Estimated by a model fitted to DFT

3C-SiC, Sc interstitial with charge +3
functional: ML-estimated HSE06
kinetic barrier to long-range diffusion: 2.86 eV